To the reader: each result here is what a machine-learned model estimates the named functional would give, not a calculation or measurement. Some random noise has been added.

The pairwise binding energy obtained with ML-estimated HSE06 for the nearest-neighbour configuration of the Hf interstitial and P on a host lattice site in Ge (remark: all defects neutral) is about 0.9 eV.
For a vacancy whose nearest neighbours include two P in silicon, ML-estimated HSE06 gives the overall cluster binding energy (all species neutral, positive when more stable than the fully separated parts) as about 3.2 eV.
The ML-estimated HSE06 number for the neutral-pair binding energy of Re substituting for Ge directly beside Se occupying one Ge site in SiGe, ordered as zinc blende (the real alloy is random) is about 1.53 eV.
Entry for the complex formed when an extra O atom between lattice sites joins a vacancy with one Si on neighbouring lattice sites in germanium: ML-estimated HSE06 neutral-interstitial binding energy = 2.7 eV.
For the stepwise interstitial binding energy of the Pd_i defect held at the vacancy-centred Ga2V cluster in Ge (remark: all defects neutral), ML-estimated HSE06 yields 2.9 eV.
Q: What is the ML-estimated HSE06 pair binding energy for the first-neighbour pair formed by an extra B atom between lattice sites and a substitutional Cr atom in germanium (remark: all defects neutral)? A: 2.45 eV.
Here the defect binding energy (pair and separate parts all uncharged, positive means bound) for the Br_Ge substitutional defect next to a single vanadium interstitial in Ge (Fd-3m) is given by ML-estimated HSE06 as 2.2 eV.
In ML-estimated HSE06, the trap binding energy (last interstitial only, all species neutral, positive if trapped) associated with silicon containing Ru at an interstitial site attached to a vacant site bordered by four Be in substitutional positions is 2.19 eV.
[ML-estimated HSE06] The defect-pair binding energy for Si on a host lattice site in the first coordination shell of one O atom in place of a host Ge atom in germanium (remark: all defects neutral) is 0.8 eV.
Modelling a monovacancy with two Si and one In substituted in its first shell in germanium (remark: all defects neutral) with ML-estimated HSE06, one finds that the cumulative binding energy is 1.6 eV.
